Estimates from a network trained on simulations for known or invented materials

When YAu2Al2 (P4/nmm) is calculated with ML-DFT-r2SCAN, the mean interband ε2 from 800 to 2500 nm is 27.5.

When C₂H₈MgS₈O₆ (#15) is calculated with ML-r2SCAN + spin-orbit coupling, the valence spin splitting coefficient α is 0.0000 eV Å.

We ran ML-DFT-r2SCAN on Ni₂PtY₆ (#71) and found that its states at Fermi level with spin-orbit coupling is 0.91 per eV per atom.

When Mg3GaFe6Ir4Pt3 (P4/mmm) is calculated with ML-DFT-r2SCAN, the Debye temperature is 351 K.

When AgKSe₃Zr (#63) is calculated with ML-r2SCAN+rVV10 shifted to the HSE06 gap, the onset of direct absorption at 10 per μm is 2.16 eV.

When Ag₂CaHfS₄ (#23) is calculated with ML-r2SCAN+rVV10, the electron mass (along c) is 0.70 m_e.

When MnScSbO6 (Pbcn) is calculated with ML-r2SCAN+U and HSE06, the refractive index is 2.22.

When Al₃BiO₆ (#5) is calculated with ML-r2SCANh, the predicted band gap with spin-orbit coupling is 4.24 eV.

When Rb2BaMo2O8 (R-3m) is calculated with ML-DFT-HSE06, the birefringence is 0.014.

We ran ML-DFT-r2SCAN on NaO₁₄Ti₁₂Zr₃ (#2) and found that its net moment is 0.001 μB per atom.

We ran ML-r2SCAN + spin-orbit coupling on Br₂Re₃S₄Tl (#2) and found that its valence spin splitting is 0.00 meV.

When GdK₄NaNp₃S₁₀Y (#44) is calculated with ML-r2SCAN+rVV10, the cohesive energy is 4.94 eV/atom.